Q: What does an ML model of a learned potential give for amorphous Ge49S27Se24?
A: The dens. is 4.06 g/cc.

Q: What does an ML model of a learned potential give for amorphous Sb21Te73Se6?
A: The dens. is 5.97 g/cc.

Q: What does an ML model of a learned potential give for non-crystalline Si<sub>21.6</sub>Y<sub>13</sub>Al<sub>2.6</sub>O<sub>55.3</sub>N<sub>7.5</sub>?
A: The dens. is 3.50 g/cc.

Q: What does an ML model of a learned potential give for non-crystalline Si<sub>25.8</sub>Y<sub>13.9</sub>O<sub>36.2</sub>N<sub>24.1</sub>?
A: The dens. is 3.71 g/cc.

Task: estimate the ML model of a learned potential result for amorphous As44Si14Se27Te15.
Answer: dens. 4.14 g/cc

Q: What does an ML model of a learned potential give for amorphous Sr77As23 oxide?
A: The dens. is 4.30 g/cc.

Task: estimate the ML model of a learned potential result for non-crystalline germanium-tellurium-selenium (24 at.% Ge, 51 at.% Te and 25 at.% Se).
Answer: dens. 4.90 g/cc

Q: What does an ML model of a learned potential give for non-crystalline Si<sub>18.3</sub>Al<sub>16.2</sub>Sr<sub>7.1</sub>O<sub>39.8</sub>N<sub>18.7</sub>?
A: The dens. is 3.13 g/cc.

Q: What does an ML model of a learned potential give for amorphous As32Ta24Y24Al20 oxide?
A: The dens. is 5.03 g/cc.

Q: What does an ML model of a learned potential give for amorphous F14Ga5Te58Se23?
A: The dens. is 5.21 g/cc.

Q: What does an ML model of a learned potential give for non-crystalline silicon-antimony-sulfur (16 at.% Si, 15 at.% Sb and 69 at.% S)?
A: The dens. is 2.57 g/cc.

Task: estimate the ML model of a learned potential result for amorphous Ga5Al4Te72S19.
Answer: dens. 5.17 g/cc

Q: What does an ML model of a learned potential give for non-crystalline magnesium-germanium-sulfur (8 at.% Mg, 46 at.% Ge and 46 at.% S)?
A: The dens. is 3.53 g/cc.

Q: What does an ML model of a learned potential give for amorphous Si11Ga15As7Sb21Te46?
A: The dens. is 5.24 g/cc.

Q: What does an ML model of a learned potential give for amorphous Si67Ta18Sr15 oxide?
A: The dens. is 3.55 g/cc.

Task: estimate the ML model of a learned potential result for non-crystalline germanium-arsenic-antimony-tellurium-selenium (17 at.% Ge, 33 at.% As, 11 at.% Sb, 25 at.% Te and 14 at.% Se).
Answer: dens. 5.08 g/cc